C6H15ClN2O4 (P21) by ML-r²SCAN+rVV10 → minimum lattice thermal conductivity κ_min 1.12 W/(m·K)